According to ML-r2SCAN, tetragonal TaSi2B (P4_2/nmc, no. 137) has an estimated band-gap energy of 0.00 eV.
At the ML-r²SCAN with HSE06 band edges level, Al incorporated on the Si sublattice in monoclinic Sc2BaSi3O10 (P2_1/m, no. 11) (under the most favorable growth conditions for the defect) (remark: further charges may be stable) shows a formation energy with the Fermi level at midgap of -0.21 eV.
According to ML-r2SCAN, monoclinic IrSe2F (C2/m, no. 12) has a valence-band hole effective mass of 0.58 mₑ.
According to ML-HSE06, RbK3Ag2As2 (Pm) has an estimated band-gap energy of 1.73 eV.
At the ML-HSE06 level, monoclinic CeAu2K2Te4 (C2/m, no. 12) shows an estimated band-gap energy of 0.48 eV.
According to ML-r2SCAN, crystalline W3Cd/a-HfSiO4 (remark: a learned potential made the glass; this method failed a lab check) has an eWF of 4.27 eV.
At the ML-r²SCAN with HSE06 band edges level, a missing Ge atom in cubic Ca3GeO (Pm-3m, no. 221) (under the most favorable growth conditions for the defect) (remark: further charges may be stable) shows a formation energy with the Fermi level at midgap of 1.56 eV.
According to ML-HSE06, amorphous Te–Sc–O–N (20.9 at.% Te, 17.8 at.% Sc, 46.5 at.% O and 14.7 at.% N) (remark: a learned potential made the glass) has an estimated electronic band gap taking tail states into account of 3.06 eV.
According to ML-DD-RSH-CAM, Sb incorporated on the Te sublattice in tetragonal AlZn2AgTe4 (I-42m, no. 121) (remark: further charges may be stable) has a (-/0) thermodynamic transition level above the valence band edge of 0.69 eV.
According to ML-HSE06, amorphous GaSiAsSbSe (atomic ratio Ga:Si:As:Sb:Se = 16:34:25:3:22) (remark: a learned potential made the glass) has an estimated band gap excluding tail states of 1.98 eV.
According to an ML model of a dielectric-dependent hybrid + SOC, Ba0.5Pb0.5SnO3/Ba0.5Pb0.5TiO3 on LaScO3(001) (remark: this method failed a lab check) has a valence-band edge of Ba0.5Pb0.5SnO3 above that of Ba0.5Pb0.5TiO3 of -0.72 eV.
According to ML-r2SCAN, orthorhombic Ga3Co2Nd (Cmcm, no. 63) has a formation energy from the elements of -0.41 eV/atom.